Estimates, from a fitted model

# ML-estimated enthalpy of formation from the elements [eV per atom]; ML-estimated atomic volume Ω [Å³]
Th₇Pd₃ (P6₃mc, #186): -0.52 28
Rb₂U₇ (Pbam, #55): 0.16 33
PuTe2: -1.22 29
U₀.₈₁Nb₀.₁₉O₂.₉₄₁ (P4/nmm, #129): -3.15 15.9
AlAmSbP: -0.89 25
PuSe₃: -1.24 24
ThPt2: -1.21 20
Np₂Te₅: -1.01 29
Pu₅Sn₃: -0.65 27
PaIF₈ (Pcca, #54): -2.87 16.4
PuBi: -0.79 33
Eu₃UO₇: -3.55 14.6
YTh2: -0.05 33
U₃Ge: -0.25 21
S₄MgU: -1.44 22
ThSe₃: -1.52 27
Pu₂Fe₁₇: -0.01 13.3
USO5: -2.40 14.9
U₂SiH₄S₁₀: -0.87 21
NpO3: -3.02 16.3
S₄SrU: -1.76 24
ThTe2Cl12: -1.23 30
U₀.₈P₀.₂N: -1.62 14.9
Li2O7U2: -3.07 12.6